Values estimated by a neural network for known or invented materials (not first-principles results):

CaTc(CS3)2 (P-1, No. 2) / ML-r2SCAN+U / valence-band hole effective mass: 3.1 m_0
KCa7Nb7H50 (P1, No. 1) / ML-DFT (r2SCAN) / valence-band hole effective mass: 5 m_0
Li2GeSe3O8 (P63mc, No. 186) / ML-r2SCAN+U / valence-band hole effective mass: 5 m_0
LiC4O2F2 (P-1) / ML-DFT (r2SCAN) / valence-band hole effective mass: 5 m_0